Neural-network predictions:

[ML-r2SCAN] MoSb2O6 [#41]: hole mass = 2.16 m_0
[ML-r2SCAN+U] PdFeO(BeO3) [#62]: hole mass = 2.78 m_0
[ML-r2SCAN] CaScF5 [#15]: hole mass = 8.0 m_0
[ML-r2SCAN+rVV10] TlLaIn4I8 [#14]: hole mass = 1.05 m_0
[ML-r2SCAN+rVV10, averaged at 300 K] SrZr2ZnO6 [#14]: avg. mh* = 2.70 m_0
[ML-r2SCAN] ScGeO2F [#99]: hole mass = 1.20 m_0
[ML-r2SCAN+rVV10] Ba6H8Br5N5 [R-3m]: hole mass = 7.6 m_0
[ML-r2SCAN+U] MgSi(BO3)2 [#148]: hole mass = 3.08 m_0
[ML-r2SCAN+rVV10] KVBr6 [#216]: hole mass = 1.27 m_0
[ML-r2SCAN+rVV10] FrCa6Br9Cl6 [#67]: hole mass = 3.01 m_0
[ML-r2SCAN] RbNdTa2O7 [#123]: hole mass = 2.91 m_0
[ML-r2SCAN] Ta3P3Ir2S9O9 [#2]: hole mass = 4.8 m_0
[ML-r2SCAN] PdMgF4 [Cmmm]: hole mass = 4.2 m_0
[ML-r2SCAN+rVV10] C19H15NOS2 [#4]: hole mass = 8.9 m_0
[ML-r2SCAN] BaMn2NHTe2 [#44]: hole mass = 1.13 m_0
[ML-r2SCAN+U] Li2MgF4 [#74]: hole mass = 7.6 m_0
[ML-r2SCAN+U] MnSiO4 [#63]: hole mass = 2.24 m_0
[ML-r2SCAN] Bi2InRhO6 [#14]: hole mass = 2.36 m_0
[ML-r2SCAN] Sr3TiInClO6 [P4/nmm]: hole mass = 1.24 m_0
[ML-r2SCAN+rVV10] Pb2Se3 [Pnma]: hole mass = 0.72 m_0
[ML-r2SCAN+rVV10] H19C6N4O6 [#2]: hole mass = 16.8 m_0
[ML-r2SCAN+rVV10] (PH4)2SnF6 [P-3m1]: hole mass = 3.4 m_0
[ML-r2SCAN] InBAl2O6 [#15]: hole mass = 3.06 m_0
[ML-r2SCAN+rVV10] Mg2GeAs4 [#92]: hole mass = 0.91 m_0
[ML-r2SCAN+rVV10] C16H15CdFBr2O2Nb [#2]: hole mass = 15.0 m_0
[ML-r2SCAN+rVV10] Sr3AsN [P63/mmc]: hole mass = 0.40 m_0
[ML-r2SCAN+U] Na3WF8 [#15]: hole mass = 19.4 m_0
[ML-r2SCAN] FeSi4As4 [#1]: hole mass = 2.53 m_0
[ML-r2SCAN+U] Ca2CuMgMn2F14 [#2]: hole mass = 21.9 m_0
[ML-r2SCAN+U] Na3Cr(BO3)(VO4) [#11]: hole mass = 10.7 m_0
[ML-r2SCAN] Sr4SnO6 [Cc]: hole mass = 5.9 m_0
[ML-r2SCAN+rVV10] AuAlF8 [#56]: hole mass = 7.9 m_0